Machine-learning estimates, not calculations

compound, method, remark, work of separation [J/m²]
orthorhombic Pd2B(101)/trigonal GeO2(10-10), surrogate r2SCAN+rVV10, this method failed a lab check: work of separation, 2.9
Fddd TiGe2(001) on C2/m ZnV2O6(10-1), surrogate r2SCAN+rVV10, this method failed a lab check: work of separation, 1.48
orthorhombic Pt2Ge3(100)/orthorhombic KAuO2(001), surrogate r2SCAN+rVV10, this method failed a lab check: work of separation, 0.41
perovskite Ti3AlC(110)/orthorhombic Mo2C(010), surrogate r2SCAN+rVV10, -, 4.91
trigonal BaMg2P2(10-11)/α-Mg3Sb2(10-11), surrogate r2SCAN+rVV10, -, 1.13
trigonal TiTe2(0001)/rhombohedral RbHoSe2(0001), surrogate r2SCAN+rVV10, this method failed a lab check: work of separation, 0.26
L12 NbRh3(111)/cubic AcH2(111), surrogate r2SCAN+rVV10, -, 2.73
cubic ScN(100)/trirutile MgTa2O6(100), surrogate r2SCAN+rVV10, -, 0.75
Ga(010) on top of Nb2O5(110), surrogate r2SCAN+rVV10, this method failed a lab check: a work of adhesion's change between two substrates, 0.89
WC-type ZrTe(11-20)/rhombohedral KLaO2(0001), surrogate r2SCAN+rVV10, this method failed a lab check: work of separation, 0.31
fcc Rh(110)/tetragonal HgCdTe2(100) [zincblende (110)], surrogate r2SCAN+rVV10, this method failed a lab check: work of separation, 2.39
rhombohedral Bi(01-12)/tetragonal Li2CN2(101), surrogate r2SCAN+rVV10, this method failed a lab check: work of separation, 0.24